Rough figures, taken from calculations and perturbed at random

Formula & Case & Theory & Activation energy for migration (along [0 0 1]) [eV] \\
\hline
HfO2 & As on interstitial sites in the +5 charge state, polar orthorhombic & approximate r2SCAN & 2.9 \\